Machine-learning estimates, not calculations

Diffusion of O-site P via O vacancies in rutile TiO2 (singly positive) was studied in estimated HSE06, where its migration barrier equals 1.73 eV.